Surrogate-model predictions

| Compound | Method | Separation work [J/m²] |
|---|---|---|
| P-3m1 CaI2(0001) on R-3m Ba2NF(0001) | ML-r²SCAN+rVV10 | 0.27 |